Note: every value here is a machine-learned estimate of the named method's result; none was calculated or measured. Some random noise has been added.

Applied to an extra manganese atom between lattice sites at the silicon(111) face beneath a layer of rhodium (remark: an idealized interface), ML-predicted r2SCAN meta-GGA gives the bulk-to-interface transfer energy (dopant energy at the best interface site minus that in the semiconductor) as -3.14 eV.
The predicted impurity-modified work of separation for rhodium(001) on corundum-structured gallium oxide (11-20) with 1.4e15 oxygen atoms per square centimetre between them (remark: this method failed a lab check: a work of adhesion's change between two substrates), using ML-predicted r2SCAN+rVV10, is 0.2 J/m2.
Estimated relaxed separation work for Al3Sc(111) in contact with magnesium fluoride (110) across an interface containing titanium at 0.62 monolayer coverage (remark: not checked against measurements) (ML-predicted r2SCAN meta-GGA): about 0.8 J/m2.
Result for the Ru_i defect at the boundary between silicon(100) and a film of rhenium (remark: an idealized interface), ML-predicted r2SCAN meta-GGA level, solute segregation energy (energy with the dopant at its preferred interface site less that with it in the semiconductor): -2.4 eV.
We report the ML-predicted r2SCAN meta-GGA solute segregation energy (energy with the dopant at its preferred interface site less that with it in the semiconductor) for the lithium interstitial at the rhodium (fcc)/germanium(100) interface (remark: an idealized interface) as about -1.6 eV.
The ML-predicted r2SCAN meta-GGA value of the work of adhesion (energy per area to part the interface into relaxed surfaces, leaving the impurity where the energy is lower) for Ta-terminated ditantalum nitride (0001) coated with gold(111), with 4.1e14 atoms/cm² of hydrogen at the boundary (remark: not checked against measurements) is 2.9 J/m2.
With exchange and correlation described by ML-predicted r2SCAN meta-GGA, the dopant segregation energy for a single vanadium interstitial at the Cr3Ga/silicon(111) interface (remark: an idealized interface) is -2.1 eV.
The binding energy (positive if they attract) (between neutral defects) that ML-predicted HSE06 hybrid DFT assigns to a Ta–Ba defect pair (Ta_i–Ba_Ti) in antiferrodistortive strontium titanium trioxide is 4.69 eV.
Within the ML-predicted HSE06 hybrid DFT approximation, the binding energy (separated minus paired, all defects neutral) for ML tungsten diselenide containing one gallium atom in place of a host W atom and an adsorbed boron atom as nearest neighbours takes the value 2.8 eV.
In the case of antimony(0001) on molybdenum dioxide (010) with chlorine at a dose of 1.2e15 cm^-2 where the two meet (remark: not checked against measurements), the relaxed separation energy per unit area from ML-predicted r2SCAN meta-GGA is 0.7 J/m2.
